| Formula | Method | Remark | Gate threshold voltage shift [V] |
|---|---|---|---|
| amorphous SiO2/HfO2 with a mixed-oxide dipole layer (75% P, 25% Mg) | ML-DFT (r2SCAN) | a learned potential made the glass; this method failed a lab check; the HfO2 is largely crystalline | -0.414 |
| amorphous SiO2/HfO2 with a mixed-oxide dipole layer (75% Pm, 25% In) | ML-DFT (r2SCAN) | a learned potential made the glass; this method failed a lab check; the HfO2 is largely crystalline | -0.462 |
| amorphous SiO2/HfO2 with a mixed-oxide dipole layer (75% Gd, 25% Be) | ML-DFT (r2SCAN) | a learned potential made the glass; this method failed a lab check; the HfO2 is largely crystalline | -0.352 |
| amorphous SiO2/HfO2 with a mixed-oxide dipole layer (75% Ho, 25% Y) | ML-DFT (r2SCAN) | a learned potential made the glass; this method failed a lab check; the HfO2 is largely crystalline | -0.352 |
| amorphous SiO2/HfO2 with an oxide layer of 75% In and 25% Dy | ML-DFT (r2SCAN) | a learned potential made the glass; this method failed a lab check; the HfO2 is largely crystalline | -0.197 |
| amorphous SiO2/HfO2 with a mixed-oxide dipole layer (75% Lu, 25% V) | ML-DFT (r2SCAN) | a learned potential made the glass; this method failed a lab check; the HfO2 is largely crystalline | -0.171 |
| amorphous SiO2/HfO2 with a mixed-oxide dipole layer (75% Yb, 25% Nb) | ML-DFT (r2SCAN) | a learned potential made the glass; this method failed a lab check; the HfO2 is largely crystalline | -0.135 |
| amorphous SiO2/HfO2 with a mixed-oxide dipole layer (50% Dy, 50% Tm) | ML-DFT (r2SCAN) | a learned potential made the glass; this method failed a lab check; the HfO2 is largely crystalline | -0.316 |
| amorphous SiO2/HfO2 with a mixed-oxide dipole layer (50% Bi, 50% Ge) | ML-DFT (r2SCAN) | a learned potential made the glass; this method failed a lab check; the HfO2 is largely crystalline | -0.489 |
| amorphous SiO2/HfO2 with a mixed-oxide dipole layer (50% Mg, 50% Ra) | ML-DFT (r2SCAN) | a learned potential made the glass; this method failed a lab check; the HfO2 is largely crystalline | -0.795 |
| amorphous SiO2/HfO2 gate stack with TmO_x dipole layer | ML-DFT (r2SCAN) | a learned potential made the glass; this method failed a lab check; the HfO2 is largely crystalline | -0.244 |
| amorphous SiO2/HfO2 with an oxide layer of 50% Lu and 50% Nd | ML-DFT (r2SCAN) | a learned potential made the glass; this method failed a lab check; the HfO2 is largely crystalline | -0.416 |
| amorphous SiO2/HfO2 with a mixed-oxide dipole layer (75% Mg, 25% Li) | ML-DFT (r2SCAN) | a learned potential made the glass; this method failed a lab check; the HfO2 is largely crystalline | -0.532 |
| amorphous SiO2/HfO2 with a mixed-oxide dipole layer (75% V, 25% In) | ML-DFT (r2SCAN) | a learned potential made the glass; this method failed a lab check; the HfO2 is largely crystalline | -0.179 |
| amorphous SiO2/HfO2 with an oxide layer of 75% Ca and 25% Po | ML-DFT (r2SCAN) | a learned potential made the glass; this method failed a lab check; the HfO2 is largely crystalline | -0.982 |
| amorphous SiO2/HfO2 with an oxide layer of 50% Nb and 50% Y, at 3.6×10¹⁴ cations/cm² | ML-DFT (r2SCAN) | a learned potential made the glass; this method failed a lab check; the HfO2 is largely crystalline | -0.198 |